Output of a DFT surrogate (not first-principles results):

ML-r²SCAN+rVV10 run on orthorhombic CsRbNa₂Hf₂WO₉ in Ima2 finished: enthalpy of formation = -2.80 eV/atom
ML-r²SCAN+rVV10 run on rhombohedral CaMg₃Se₄ in R3̄m finished: enthalpy of formation = -1.69 eV/atom
ML-r²SCAN+rVV10 run on Na10In10Si3Ge2S30 in P3m1 finished: enthalpy of formation = -0.97 eV/atom
ML-DFT (r2SCAN) run on monoclinic Ce₈Ni₉Ir₃Pb₂₀ in Pm finished: enthalpy of formation = -0.38 eV/atom
ML-r²SCAN+U run on tetragonal Ca₂AsGeO₆ in I4/mmm finished: enthalpy of formation = -2.24 eV/atom
ML-DFT (r2SCAN) run on monoclinic Sn₇Pa₄WF₄₄ in Cc finished: enthalpy of formation = -3.17 eV/atom
ML-r²SCAN+rVV10 run on Ce4S5 in Cm finished: enthalpy of formation = -2.38 eV/atom
ML-DFT (r2SCAN) run on orthorhombic Sr₃Zn₂Co₃Au in Pmmm finished: enthalpy of formation = -0.09 eV/atom
ML-DFT (r2SCAN) run on tetragonal Nb₃CrSi₄Se₄ in P4/mmm finished: enthalpy of formation = -0.68 eV/atom
ML-DFT (r2SCAN) run on KCaFe4As4 in Cmmm finished: enthalpy of formation = -0.48 eV/atom
ML-DFT (r2SCAN) run on orthorhombic PtCu₄Ag in Pmmm finished: enthalpy of formation = -0.03 eV/atom
ML-r²SCAN+rVV10 run on monoclinic SrCa₂LaS₄ in P2/m finished: enthalpy of formation = -2.43 eV/atom
ML-DFT (r2SCAN) run on tetragonal La₂Pt₄Ga₃In in P4̄m2 finished: enthalpy of formation = -1.02 eV/atom
ML-r²SCAN+U run on triclinic RuSb₂O₅ in P1̄ finished: enthalpy of formation = -1.32 eV/atom
ML-r²SCAN0 run on orthorhombic BaB₅O₇N in Pna2₁ finished: enthalpy of formation = -2.63 eV/atom
ML-DFT (r2SCAN) run on Y2RhIrSn4 in P-6m2 finished: enthalpy of formation = -0.73 eV/atom